Machine-learning estimates for known or invented materials (not first-principles results):

[ML-r2SCAN+rVV10 with HSE06 band edges] Au(001)/Zr-terminated CaZrO₃(010): φ_Bn = 2.83 eV
[ML-r2SCAN+rVV10] a-B₀.₉₁Ga₀.₀₉Ox (remark: a learned potential made the glass): density ρ = 2.12 g cm⁻³
[ML-r2SCAN+rVV10 with HSE06 band edges] orthorhombic SrSn(010) on rhombohedral Sb₂Te₃(0001) (remark: this method failed a lab check): φ_Bn = -0.44 eV
[ML-r2SCAN] TiIn₃ (Cmcm): shear modulus = 44.5 GPa
[ML-r2SCAN+rVV10] Zr₃Sb (Pm-3n): plasma frequency = 3.84 eV
[ML-r2SCAN+rVV10] a-Si₀.₈₃Hf₀.₁Al₀.₀₇O₁.₉₇ (remark: a learned potential made the glass): elastic modulus (E) = 70 GPa
[ML-r2SCAN] TaCr (Pm-3m): bulk modulus B_0 = 215 GPa
[ML-HSE06] Na₂InPTe₄ (I-4): estimated VBM–CBM gap = 1.69 eV
[ML-r2SCAN with HSE06 band edges] PtTe2 on AlAs(001) (remark: this method failed a lab check): φ_Bn = 1.02 eV
[ML-r2SCAN] Hf₀.₆₁P₀.₃₉ amorphous alloy (remark: a learned potential made the glass): density ρ = 11.23 g cm⁻³
[ML-HSE06] HgCd₂Te₃ (Cmc2₁), iodine dopant on a tellurium site (I_Te) (remark: further charges may be stable): donor level (+/0) above E_v = 1.05 eV
[ML-r2SCAN+rVV10] amorphous P87Pd13 oxynitride with 38% N (remark: a learned potential made the glass): density ρ = 3.09 g cm⁻³
[ML-PBEsol] Y₃Rh₄ (Immm): estimated VBM–CBM gap = 0.00 eV
[ML-r2SCAN+rVV10] Au(001) on ZrC(110) (rock salt structure) (remark: this method failed a lab check): work of separation = 3.02 J/m²
[ML-r2SCAN] ZrAg on ZnO(10-10): interface energy per unit area = -2.76 J/m²
[ML-r2SCAN+rVV10] ScNi₂Sn (Fm-3m), Ni–Sn exchange defect, charge: 0: ΔE for site exchange of a nearby atom pair = 2.15 eV
[ML-r2SCAN] Hf15RhSi16 (Cm): plasma frequency = 2.25 eV
[ML-r2SCAN+rVV10 with HSE06 band edges] R-3m PtCoO2(01-12) on Ia-3 Lu2O3(110) (remark: this method failed a lab check): φ_Bn = 3.22 eV
[ML-r2SCAN with HSE06's shift] amorphous Pt91Y9 oxynitride with 27% N (remark: a learned potential made the glass; this method failed a lab check): estimated Tauc optical gap = 2.98 eV
[ML-r2SCAN+rVV10] amorphous Lu58Pd42 oxynitride with 55% N (remark: a learned potential made the glass): formation energy E_f = -1.80 eV atom⁻¹
[ML-r2SCAN] WIr₄Pb (I4/mmm): heat of formation = -0.14 eV atom⁻¹
[ML-r2SCAN] Sr₂Zn₆Cu (P-3m1): heat of formation = -0.14 eV atom⁻¹
[ML-r2SCAN] Ca₂Ag₆GeRh (P4/n): plasma frequency = 3.76 eV
[ML-HSE06+SOC] AlₓGa₁₋ₓSb (x = 0.4375)/CdS₀.₅Se₀.₄₃₇₅Te₀.₀₆₂₅ on InAs(001) (remark: this method failed a lab check): conduction band offset ΔE_c (positive if lower in the first layer) = -1.04 eV